Machine-learning estimates, not calculations

surrogate r²SCAN+rVV10 gives Fm-3m HoTe(100) on P63/mmc Hf(0001) a work of separation of 2 J/m². surrogate r²SCAN+rVV10 gives Nb(110) on LaGaO3(120) (orthorhombic perovskite structure) (remark: this method failed a lab check: a work of adhesion's change between two substrates) a work of separation of 2.3 J/m². surrogate r²SCAN+rVV10 gives tetragonal Pd₄Se(001) grown on cubic YB₁₂(100) a work of separation of 3.7 J/m². surrogate r²SCAN+rVV10 predicts that cubic KZnF₃(110) grown on perovskite KMgH₃(110) has a work of separation of 2 J/m².